Estimates, from a fitted model

# ML-estimated atomic volume [Å³]; ML-estimated heat conductivity [W/mK]; ML-estimated shear modulus G [GPa]; ML-estimated bulk modulus [gigapascals]
CsPr9Cd4Ru2Se22: 26.1 0.72 24.5 56
CdBS2Br [C2/m]: 21.5 1.3 14.2 31.8
Er3V: 26.2 2.8 25.3 51
Fe6InMn5: 12.90 9 67 125
Tb0.2Yb0.8CuO3: 10.94 3.9 78 182
Ba5Al4Sb6: 34.3 1.3 21.4 34.2
K2PtC4N4O4: 16.03 2.2 10.6 18.9
LiFe2IrO6: 9.94 6.8 66 168
CBr2O: 24.9 1.7 4.25 7.1
K2Ag4Co3Br12O24: 16.48 0.9 13.7 31.9
K4Te4Br10O5: 28.4 0.47 7.0 13.4
CsNb6N11: 13.35 5.8 81 168
K3H3Co: 23.0 2.1 7.4 14.4
FeC4I2O4: 21.4 2.8 8.1 11.1
AsH11C3Br2: 12.50 1.6 4.62 8.3
FeC8H6O4: 11.94 3.0 8.7 16.5
I4Tc: 36.9 1.0 7.8 13.6
CuHgTeBr: 28.0 0.70 11.3 29.8
Si6P3Ag4: 19.26 2.7 35.3 73
ZnSeCH5N: 11.51 1.6 10.4 18.0
Ba4Mn2Ga6Se12S3: 27.3 0.8 19.5 40.4
Ag1.7Cu0.3Te9Pd14: 19.01 9 26.6 112
MnH16C4S4N8Cl2: 12.06 1.7 7.5 14.9
TeH8C3.88Ba0.12O2F4: 11.12 1.5 6.1 12.2